Values estimated by a neural network for materials that may not exist (not first-principles results):

InBi on AlGaN2(000-1); ML-r2SCAN with HSE06 band edges (remark: this method failed a lab check); n-type Schottky barrier 2.76 eV
junction between MgS and InₓGa₁₋ₓP (x = 0.5625), coherently strained to (110)-oriented Ge; ML-HSE06 + spin-orbit coupling (remark: this method failed a lab check); conduction band discontinuity ΔEc (positive if higher in In₀.₅₆₂₅Ga₀.₄₃₇₅P) -0.50 eV
Mg13O12(O2) (space group P3); ML-r2SCAN; formation energy from the elements -2.81 eV atom⁻¹
amorphous strontium aluminum zirconium niobium oxide (Sr₀.₄₇Al₀.₂₉Zr₀.₁₉Nb₀.₀₅O₁.₄₁); ML-r2SCAN+rVV10 (remark: a learned potential made the glass); mass per unit volume 4.26 g/cm^3
Ba₉Al₃InBr₃ClO₁₂ (space group P1̄), evaluated at temperature T = 300 K; ML-r2SCAN+rVV10; lattice contribution to thermal conductivity in the isotopically pure limit 0.82 W/mK
junction between LaGaO₃ and SrGeO₃, coherently strained to (001)-oriented BaTiO₃; an ML model of a dielectric-dependent hybrid + spin-orbit coupling (remark: this method failed a lab check); conduction band discontinuity ΔEc (positive if higher in SrGeO₃) -3.19 eV
Pt(111) on BeO(10−10) (wurtzite structure); ML-r2SCAN+rVV10 with HSE06 band edges; n-type Schottky barrier 6.16 eV
amorphous ZnBON (41.7 at.% Zn, 7.4 at.% B, 47.4 at.% O and 3.6 at.% N); ML-r2SCAN+rVV10 (remark: a learned potential made the glass); Young's modulus of elasticity 84 GPa